Surrogate-model predictions

4H-SiC, Sr(C)–Mg(Si) center; estimated HSE06 (remark: shallow levels aren't counted); trap depth Ec − Et (2+/0) 2.09 eV
Si₂N₂O in Cmc2₁, Hᵢ–Cᵢ center; ML-estimated HSE06; pair binding energy (> 0 is attractive) for (Cᵢ-Hᵢ)⁺ formed from Cᵢ⁰ + Hᵢ⁺ 1.39 eV
HfO2 in P21/c, Fe migration by the interstitial mechanism, monoclinic, charge +3; ML-r²SCAN; migration barrier 3.29 eV
beta-Ga₂O₃, Mo(Ga)–Ag(Ga) center; surrogate HSE06; pair binding energy (> 0 is attractive) for (Ag(Ga)-Mo(Ga))⁺ formed from Ag(Ga)⁻ + Mo(Ga)²⁺ 1.79 eV
Al2O3 in C2/m, F migration by the interstitial mechanism, θ-phase, charge +1; ML-HSE06; migration barrier 1.76 eV
diamond cubic Si in Fd-3m, C on Si's site next to interstitial Si; estimated HSE06; pair binding energy (> 0 is attractive) for (C(Si)-Siᵢ)⁻ formed from C(Si)⁰ + Siᵢ⁻ 1.48 eV
baddeleyite (ZrO₂), Cu(Zr)–As(O) center; ML-HSE06; pair binding energy (> 0 is attractive) for neutral pair from neutral constituents 5.17 eV
wurtzite ZnO, Nb(Zn)–Mg(Zn) center; estimated HSE06; pair binding energy (> 0 is attractive) for neutral pair from neutral constituents 0.01 eV
2H-WSe₂, Si(W)–As(W) center; ML-predicted HSE06 (remark: shallow levels aren't counted); trap level Et − Ev (-/2-) 0.92 eV
diamond (C), Si(C)–Cd(C) center; estimated HSE06; pair binding energy (> 0 is attractive) for neutral pair from neutral constituents 1.55 eV
alpha-quartz SiO₂ in P3₂21, Be(Si)–As(Si) center; ML-predicted HSE06; pair binding energy (> 0 is attractive) for (As(Si)-Be(Si))⁺ formed from As(Si)⁺ + Be(Si)⁰ 0.58 eV
wurtzite AlN, Feᵢ–Na(Al) center; ML-estimated HSE06; pair binding energy (> 0 is attractive) for (Na(Al)-Feᵢ)⁻ formed from Na(Al)²⁻ + Feᵢ⁺ 1.74 eV
zinc-blende CdTe, S(Te)–Mo(Cd) center; ML-predicted HSE06; pair binding energy (> 0 is attractive) for neutral pair from neutral constituents 0.19 eV
InGaZnO4 in P2/m, Al on Ga's site next to Y on In's site, an ordered alloy; ML-predicted HSE06; pair binding energy (> 0 is attractive) for (Al(Ga)-Y(In))⁺ formed from Al(Ga)⁰ + Y(In)⁺ 0.03 eV